# Machine-learning estimates for materials that may not exist (not first-principles results)

Fm-3m Ba2MgWO6(111) on Cm InGa3N4(010) [wurtzite (11-20)] by ML-r2SCAN+rVV10 => d_min (film–substrate) 2.0 Å
As₅Cu₂KMn₄Ra (space group I4mm) by ML-r2SCAN => μ_0M 0.00 T
Ti2Co2Ge2ZnAl (space group P-4m2) by ML-r2SCAN (remark: probably metallic, and in good metals electrons carry most of the heat) => minimum phonon thermal conductivity 1.2 W m⁻¹ K⁻¹
Ca2GeAsPd10 (space group C2/m) by ML-r2SCAN => elastic constant C66 39 GPa
Hf4FeRhP2 (space group Pm) by ML-r2SCAN => negative ratio of transverse to axial strain 0.28
Al₃Cs₂F₁₂K (space group P2₁/m) by ML-r2SCAN => largest gap in the phonon spectrum 24 cm-1
NO₂Ti₂ (space group P3̄m1) by ML-r2SCAN => ρ 4.4 g/cc
Hf₃AlN(021)/AlP(110) by ML-r2SCAN+rVV10 with HSE06 band edges (remark: this method failed a lab check) => barrier height Φ_Bp 1.8 eV
CsF₈LiY₂ (space group C2) by ML-r2SCAN shifted to the HSE06 gap => ideal solar conversion efficiency of a 0.5 micron thick PV cell without phonon-assisted absorption 0 %
Ba₂IrO₆Y (space group P6₃/mmc) by ML-r2SCAN => F_vib(100 K) 50 meV per atom
CaGa₄Ir₃ (space group P4/mmm) by ML-r2SCAN => S-wave velocity V_S 1.7 km/s
AgCl₆IrRb₂ (space group P3m1) by ML-r2SCAN+rVV10 shifted to the HSE06 gap => long-wavelength refractive index 1.9
Ag₂RuSbSe₄ (space group I4̄) by ML-r2SCAN+rVV10 => fraction of daylight transmitted by a 10-nm-thick film 37 %
Ca₂Ni₄SSb₃ (space group P4̄m2) by ML-r2SCAN => negative ratio of transverse to axial strain 0.37
HoMg(111)/trigonal SiO₂(011̄1) by ML-r2SCAN+rVV10 with HSE06 band edges (remark: this method failed a lab check; 4f levels left out) => barrier height Φ_Bp 5.9 eV
Cs2Te (space group P42/mnm), (110) surface, from the bulk band edges by ML-HSE06 => conduction band minimum below the vacuum level 1.0 eV